Rough figures, taken from calculations and perturbed at random

According to approximate HSE06 hybrid DFT, Ca on Hf's site next to interstitial H in monoclinic HfO2 in P21/c (remark: the host may rearrange around Ca_Hf–H_i(+2); the host may rearrange around Ca_Hf(0)) has a complex binding energy for Fermi level at the host's own trapped hole's level (> 0 is attractive) of 0.36 eV.